Estimates, from a fitted model

Each compound, then its ML-estimated band gap [eV]
Mg₀.₃Cu₀.₇Ti₂O₅ = 2.18
ZnBaSe₂ = 2.68
CrCs₂SCl₂O₁₂ = 2.97
germanium diphosphide = 1.47
Cu₀.₃₂Bi₁.₉₇Cr₀.₀₃Se₃ = 0.66
Zr₃La₂CaO₁₀ = 5.06
Ga₂GdClO₄ (P4/mmm, No. 123) = 4.47
KSrCO₃Cl₀.₇₅F₀.₂₅ = 6.18
Pb₀.₉Bi₀.₁Te₀.₆Se₀.₃₅S₀.₀₅ = 0.21
Ba0.85Sr0.25Ga1.8Si0.1O4 = 4.73
YCsGeSe₄ = 2.25
SrCd0.85Zn0.15GeS4 = 3.19
In2NiO4 = 2.60
K5AlSn2As4 = 1.06
Pt₀.₃Ni₀.₇GeO₃ = 3.20
TlAl₃Sm₁₂Sb₄S₂₉ = 2.11